Values estimated by a neural network for materials that may not exist (not simulated directly).

According to an ML model of a dielectric-dependent hybrid+SOC, the interface of La0.5Bi0.5Ga0.5Sc0.5O3 with NaTa0.5Sb0.5O3, (001) orientation, at the in-plane lattice constant of PbTiO3 (remark: this method failed a lab check) has a hole barrier from the first layer into the second of 1.2 eV.
At the ML model of a dielectric-dependent hybrid+SOC level, the interface of Ba0.5Pb0.5HfO3 with barium stannate, (001) orientation, at the in-plane lattice constant of PbZrO3 (remark: this method failed a lab check) shows a hole barrier from the first layer into the second of 0.9 eV.
According to an ML model of a dielectric-dependent hybrid+SOC, Ba0.5Pb0.5Zr0.25Ti0.75O3/YScO3 on GdScO3(001) (remark: this method failed a lab check) has a hole barrier from the first layer into the second of 0.6 eV.
At the ML model of a dielectric-dependent hybrid+SOC level, β-Al1.25Ga0.75O3/β-Al0.5Ga1.5O3 on β-Al0.75Ga1.25O3(010) (remark: this method failed a lab check) shows a hole barrier from the first layer into the second of -0.1 eV.
At the ML model of a dielectric-dependent hybrid+SOC level, the interface of Ba0.5Pb0.5SnO3 with LaIn0.25Lu0.75O3, (001) orientation, at the in-plane lattice constant of PrScO3 (remark: this method failed a lab check) shows a hole barrier from the first layer into the second of -0.5 eV.
According to an ML model of a dielectric-dependent hybrid+SOC, the interface of β-(Al0.375Ga0.625)2O3 with β-(Al0.625Ga0.375)2O3, (010) orientation, at the in-plane lattice constant of β-Ga2O3 (remark: this method failed a lab check) has a hole barrier from the first layer into the second of 0.1 eV.
At the ML model of a dielectric-dependent hybrid+SOC level, β-Al1.5In0.5O3/β-Al0.25In0.25Ga1.5O3 on β-Ga2O3(010) (remark: this method failed a lab check) shows a hole barrier from the first layer into the second of -0.2 eV.
At the ML model of a dielectric-dependent hybrid+SOC level, AgNb0.75Sb0.25O3/AgTaO3 on CaZrO3(001) (remark: this method failed a lab check) shows a hole barrier from the first layer into the second of 0.0 eV.
According to an ML model of a dielectric-dependent hybrid+SOC, the interface of β-AlGaO3 with β-AlLu0.5La0.5O3, (010) orientation, at the in-plane lattice constant of β-Ga2O3 (remark: this method failed a lab check) has a hole barrier from the first layer into the second of -0.2 eV.
According to an ML model of a dielectric-dependent hybrid+SOC, the interface of CaHf0.75Sn0.25O3 with LaSc0.75In0.25O3, (001) orientation, at the in-plane lattice constant of NdScO3 (remark: this method failed a lab check) has a hole barrier from the first layer into the second of -0.6 eV.
At the ML model of a dielectric-dependent hybrid+SOC level, the interface of LaAl0.5Sc0.5O3 with strontium stannate, (001) orientation, at the in-plane lattice constant of Ba0.5Ca0.5SnO3 (remark: this method failed a lab check) shows a hole barrier from the first layer into the second of 0.7 eV.
At the ML model of a dielectric-dependent hybrid+SOC level, the interface of β-Al0.5In0.25Ga1.25O3 with β-(Al0.625Ga0.375)2O3, (−201) orientation, at the in-plane lattice constant of β-Ga2O3 (remark: this method failed a lab check) shows a hole barrier from the first layer into the second of 0.4 eV.
According to an ML model of a dielectric-dependent hybrid+SOC, the interface of KNb0.5Sb0.5O3 with barium stannate, (001) orientation, at the in-plane lattice constant of PbZr0.5Hf0.5O3 (remark: this method failed a lab check) has a hole barrier from the first layer into the second of 0.3 eV.
According to an ML model of a dielectric-dependent hybrid+SOC, the interface of lead titanate with SrTi0.25Ge0.75O3, (001) orientation, at the in-plane lattice constant of PbTiO3 (remark: this method failed a lab check) has a hole barrier from the first layer into the second of 1.0 eV.
At the ML model of a dielectric-dependent hybrid+SOC level, the interface of β-Al1.25In0.25Ga0.5O3 with β-Al0.25In0.5Ga1.25O3, (−201) orientation, at the in-plane lattice constant of β-Ga2O3 (remark: this method failed a lab check) shows a hole barrier from the first layer into the second of -0.5 eV.
At the ML model of a dielectric-dependent hybrid+SOC level, the interface of β-Al0.75In0.5Ga0.75O3 with β-(In0.125Ga0.875)2O3, (001) orientation, at the in-plane lattice constant of β-Al0.75In0.5Ga0.75O3 (remark: this method failed a lab check) shows a hole barrier from the first layer into the second of 0.0 eV.